At the ML-DFT-r2SCAN level, Y10Ni8Ge14Rh7 in F222 shows an αV/3 at room temperature of 10.8 ×10⁻⁶ K⁻¹.
At the ML-DFT-r2SCAN level, B8BiAs7 in F-43m shows an αV/3 at room temperature of 4.7 ×10⁻⁶ K⁻¹.
According to ML-r²SCAN, quasi-harmonic to first order, CoZn3Hf2 in P4_332 has a mean linear thermal expansion coefficient at room temperature from r2SCAN of 11.3 ×10⁻⁶ K⁻¹.
According to ML-DFT-r2SCAN, BaNb2Tl2Te4Mo2O21 in R-3m has an αV/3 at room temperature of 11.2 ×10⁻⁶ K⁻¹.
At the ML-r²SCAN, quasi-harmonic to first order level, Ga3ZnSc4 in Amm2 shows a mean linear thermal expansion coefficient at room temperature from r2SCAN of 12.6 ×10⁻⁶ K⁻¹.
According to ML-r²SCAN, quasi-harmonic to first order, PtAl5La5Se12 in P-3m1 has a mean linear thermal expansion coefficient at room temperature from r2SCAN of 10.7 ×10⁻⁶ K⁻¹.
At the ML-DFT-r2SCAN level, In7BN8 in Cm shows an αV/3 at room temperature of 4.5 ×10⁻⁶ K⁻¹.
According to ML-DFT-r2SCAN, Hf2PNSe in R-3m has an αV/3 at room temperature of 7.7 ×10⁻⁶ K⁻¹.
According to ML-DFT-r2SCAN, PdCoY2C in P4/mmm has an αV/3 at room temperature of 8.4 ×10⁻⁶ K⁻¹.
According to ML-r²SCAN, quasi-harmonic to first order, Hf3GeO8 in I-42m has a mean linear thermal expansion coefficient at room temperature from r2SCAN of 7.2 ×10⁻⁶ K⁻¹.
According to ML-r²SCAN, quasi-harmonic to first order, K4TeO5 in P-1 has a mean linear thermal expansion coefficient at room temperature from r2SCAN of 22.4 ×10⁻⁶ K⁻¹.
At the ML-DFT-r2SCAN level, Ti2Al in I4/mcm shows an αV/3 at room temperature of 8.9 ×10⁻⁶ K⁻¹.
At the ML-r²SCAN+rVV10 level, Pr2ZrS5 in Pnma shows an αV/3 at room temperature of 10.8 ×10⁻⁶ K⁻¹.
According to ML-DFT-r2SCAN, Zn3BO7P in Cm has an αV/3 at room temperature of 6.2 ×10⁻⁶ K⁻¹.
At the ML-r²SCAN, quasi-harmonic to first order level, InAgFr2F6 in Fm-3m shows a mean linear thermal expansion coefficient at room temperature from r2SCAN of 20.7 ×10⁻⁶ K⁻¹.
At the ML-DFT-r2SCAN level, BiRbO2 in Pbcn shows an αV/3 at room temperature of 21.6 ×10⁻⁶ K⁻¹.
At the ML-DFT-r2SCAN level, Co2Ge in P6_3/mmc shows an αV/3 at room temperature of 15.7 ×10⁻⁶ K⁻¹.
According to ML-DFT-r2SCAN, W7N8 in Cmmm has an αV/3 at room temperature of 4.4 ×10⁻⁶ K⁻¹.
According to ML-r²SCAN, quasi-harmonic to first order, In2La2Si3 in Im-3 has a mean linear thermal expansion coefficient at room temperature from r2SCAN of 12.3 ×10⁻⁶ K⁻¹.
At the ML-DFT-r2SCAN level, Al4Ti3C6 in R-3m shows an αV/3 at room temperature of 6.9 ×10⁻⁶ K⁻¹.
At the ML-r²SCAN, quasi-harmonic to first order level, Ti3ZrN4 in Pm-3m shows a mean linear thermal expansion coefficient at room temperature from r2SCAN of 8.1 ×10⁻⁶ K⁻¹.
According to ML-r²SCAN, quasi-harmonic to first order, SmRu2CP in Cmcm has a mean linear thermal expansion coefficient at room temperature from r2SCAN of 6.9 ×10⁻⁶ K⁻¹.
At the ML-r²SCAN, quasi-harmonic to first order level, Zr2CrMoRh2 in Pnma shows a mean linear thermal expansion coefficient at room temperature from r2SCAN of 7.6 ×10⁻⁶ K⁻¹.
At the ML-DFT-r2SCAN level, BaRb2O2 in R-3m shows an αV/3 at room temperature of 24.5 ×10⁻⁶ K⁻¹.